ML estimates for materials that may not exist (not simulated directly):

With ML-RPBE, we obtain for the (010) surface plane of As4MgTh3 (Pmmm, No. 47) a hydrogen adsorption energy calculated with the RPBE functional of 0.09 eV.
With ML-r²SCAN, we obtain for amorphous Ni75B15Fe10 (remark: a learned potential made the glass) an energy of formation of 0.00 eV per atom.
Calculations on Al at infinite dilution in Hf (hafnium) (P63/mmc, No. 194) with ML-r²SCAN yield a ΔH_sol (elemental solute reference) of -0.63 eV.
Calculations on Pm-3m LuMg(100) on F-43m GaP(110) with ML-r2SCAN+rVV10 (remark: this method failed a lab check) yield a work of separation of 2.73 J/m^2.
With ML-r²SCAN, we obtain for amorphous In49Zn20S20Hf11 oxide (remark: a learned potential made the glass) an ε_s of 13.5.
Calculations on a Ho0.7Hf0.3O1.41N0.16/Ge stack with ML-r2SCAN with hybrid band edges (remark: a learned potential made the glass; this method failed a lab check; 4f levels left out) yield a conduction-band offset ΔE_c (barrier for electrons) of 2.45 eV.
Calculations on an aluminum substitutional on tin in GeMg2N4Sn (Pc, No. 7) with an ML model of the study of a defect (r2SCAN+rVV10, against HSE06's band edges, with one trapped carrier's self-interaction removed) (remark: further charges may be stable) yield an E_form (mid-gap Fermi level, growth conditions favoring the defect) of 1.05 eV.
Calculations on amorphous Se-Ge-Te (27 at.% Ge and 10 at.% Te, balance Se) with ML-r2SCAN+rVV10 (remark: a learned potential made the glass) yield an E-modulus of 14.5 GPa.
Calculations on a neutral oxygen vacancy in AsNb3O15P2 (Cc, No. 9) (O-rich growth conditions) with ML-r²SCAN yield a formation enthalpy of 2.51 eV.
With ML-r²SCAN, we obtain for Ta3W on amorphous Al2O3 (remark: a learned potential made the glass) a rigid work of separation of 3.08 J/m^2.
With ML-r²SCAN, we obtain for the (10-14) surface plane of C6MgTa3Zr2 (P-3m1, No. 164) an E_ads(H) from r2SCAN of -0.75 eV.
Calculations on SiTa2Ti (P42/mmc, No. 131) with ML-r²SCAN yield a free-carrier plasma frequency of 3.40 eV.
With ML-r²SCAN, we obtain for GeInO5Y (P212121, No. 19) a predicted band-gap energy of 3.18 eV.
Calculations on In at infinite dilution in Ag (silver) (R-3m, No. 166) with ML-r2SCAN+rVV10 yield a ΔH_sol (elemental solute reference) of -0.20 eV.
With ML-r²SCAN, we obtain for the AlAs (001)–LaRh2 interface an interface energy of 0.01 J/m^2.
With an ML model of a dielectric-dependent hybrid + spin-orbit coupling, we obtain for a Ba0.5Sr0.5TiO3/KNbO3 heterostructure, pseudomorphic on SrTiO3(001) (remark: this method failed a lab check) an electron barrier from Ba0.5Sr0.5TiO3 into KNbO3 of -0.63 eV.
With ML-HSE, we obtain for Rb2Cu2SeS (Pmmn) a predicted band-gap energy of 2.69 eV.
With ML-r2SCAN+rVV10 with HSE06 band edges, we obtain for MgF2 (100) covered by Cu (111) an n-type SBH of 2.81 eV.
With ML-r2SCAN+rVV10, we obtain for a two-layer Cu2WS4 slab (remark: this method failed a lab check) a work of separation of 0.274 J/m^2.
Calculations on a Sb2Te (0001) contact to Si2CN4 (100) with ML-r2SCAN+rVV10 with HSE06 band edges (remark: this method failed a lab check) yield an n-type SBH of 3.25 eV.
Calculations on amorphous Se-Si-In (40 at.% Si and 11 at.% In, balance Se) with ML-r²SCAN (remark: a learned potential made the glass) yield an ε_s of 11.2.
With ML-HSE06 + spin-orbit coupling, we obtain for a GaAs0.8125Sb0.1875/Al0.875Ga0.125As0.9375Sb0.0625 heterostructure, pseudomorphic on InP(001) (remark: this method failed a lab check) a hole barrier from GaAs0.8125Sb0.1875 into Al0.875Ga0.125As0.9375Sb0.0625 of 0.54 eV.
With ML-r²SCAN, we obtain for CoIr2Ti3 (P4/mmm, No. 123) a formation energy from the elements of -0.76 eV per atom.
With ML-r²SCAN, we obtain for ErPd2Si (Pnma, No. 62) a G of 55 GPa.
With ML-r2SCAN with HSE06 band edges, we obtain for Eu on Ca's site in CaMgGe2O6 (C2/c) (remark: further charges may be stable) a (1+/0) level relative to the valence band maximum of 3.38 eV.
Calculations on As7Ca8F8Mg8O32Si (C2, No. 5) with ML-r²SCAN yield an optical dielectric constant of 2.96.
With an ML model of a dielectric-dependent hybrid + spin-orbit coupling, we obtain for a KNbO3/BiInO3 heterostructure, pseudomorphic on SrZr0.5Ti0.5O3(001) (remark: this method failed a lab check) a hole barrier from KNbO3 into BiInO3 of -0.58 eV.
Calculations on amorphous Ta39Hf33Zr28 oxide with ML-r2SCAN with HSE06's shift (remark: a learned potential made the glass; this method failed a lab check) yield a predicted band gap energy by the Tauc method of 4.85 eV.
Calculations on Ag2CaS4Sb (I-4m2, No. 119) with ML-r²SCAN yield a K_0 of 65 GPa.
With ML-r2SCAN+U, we obtain for Ta10Fe3Cu2O30 (P42/mnm) (at 300 K) a lattice thermal conductivity without isotope scattering of 2.48 W/m-K.
With ML-r²SCAN, we obtain for Al at infinite dilution in face-centered cubic palladium a ΔH_sol (elemental solute reference) of -2.68 eV.
With ML-r2SCAN+rVV10, we obtain for a neutral beryllium vacancy in AlBe2LiS4 (P21/c, No. 14) (Be-rich growth conditions) a formation enthalpy of 4.94 eV.